Surrogate-model predictions for known or invented materials (not calculations)

Ba2Fe3Cu4BO11 in P6222 / ML-HSE / ion-clamped dielectric constant: 4.96
C12H15ClSi2O2S in P-1 / ML-r2SCAN+rVV10 / effective hole mass: 9.6 mₑ
a-Li0.62Nb0.38O1.26 / ML-r²SCAN (remark: a learned potential made the glass) / DC dielectric constant: 16.5
amorphous Ge32P10Te39Se19 / ML-r2SCAN+rVV10 (remark: a learned potential made the glass) / density (d): 4.91 g/cc